A fitted model's guesses for real and hypothetical materials (not first-principles results).

When Ge54Se24Si14Te8 glass is calculated with ML-r2SCAN with HSE06's shift (remark: a learned potential made the glass; this method failed a lab check), the predicted Tauc gap is 0.66 eV.

When amorphous As63Mg14Te23 is calculated with ML-r2SCAN with HSE06's shift (remark: a learned potential made the glass; this method failed a lab check), the predicted Tauc gap is 0.95 eV.

We ran ML-r2SCAN with HSE06's shift on amorphous Ta87Ga13 oxide (remark: a learned potential made the glass; this method failed a lab check) and found that its predicted Tauc gap is 4.71 eV.

We ran ML-r2SCAN with HSE06's shift on B2O3–SnO2 glass (53.8 mol% B2O3, 46.2 mol% SnO2) (remark: a learned potential made the glass; this method failed a lab check) and found that its predicted Tauc gap is 4.34 eV.

When La2O3–HfO2–ZrO2 glass (28.2 mol% La2O3, 47.4 mol% HfO2, 24.4 mol% ZrO2) is calculated with ML-r2SCAN with HSE06's shift (remark: a learned potential made the glass; this method failed a lab check), the predicted Tauc gap is 5.33 eV.

When ZnO–Al2O3–Nb2O5 glass (75.8 mol% ZnO, 19.9 mol% Al2O3, 4.3 mol% Nb2O5) is calculated with ML-r2SCAN with HSE06's shift (remark: a learned potential made the glass; this method failed a lab check), the predicted Tauc gap is 3.52 eV.

We ran ML-r2SCAN with HSE06's shift on Zn0.81Y0.19O0.44N0.44 glass (remark: a learned potential made the glass; this method failed a lab check) and found that its predicted Tauc gap is 2.17 eV.

We ran ML-r2SCAN with HSE06's shift on amorphous Ta41Ho41Al18 oxide (remark: a learned potential made the glass; this method failed a lab check) and found that its predicted Tauc gap is 4.99 eV.